Rough figures, taken from calculations and perturbed at random

compound & case & method & remark & result \\
\hline
wurtzite GaN & P at a N site & approximate HSE06 & - & energy of the +1/0 transition above the valence band top 0.13 eV \\
α-Al2O3 & complex of Ge substituting for Al and a single Ge atom replacing Al at nearest-neighbour separation & approximate HSE06 & some electrons of Ge_Al–Ge_Al(-4) may be the host's own & ε(-2/-4) above the valence band maximum 7.93 eV \\